Surrogate-model predictions for real and hypothetical materials (not simulated directly).

With ML-r²SCAN, we obtain for the (10-1) surface of BaAu11Si (C2/m) a surface energy of 0.79 J/m2.
Calculations on the Hg<sub>0.3125</sub>Cd<sub>0.25</sub>Mg<sub>0.4375</sub>S<sub>0.6875</sub>Se<sub>0.3125</sub>–In<sub>0.5625</sub>Ga<sub>0.4375</sub>As<sub>0.125</sub>P<sub>0.875</sub> heterointerface, pseudomorphic on GaAs(001) with ML-HSE06 + SOC (remark: this method failed a lab check) yield an electron barrier from the first layer into the second of 0.55 eV.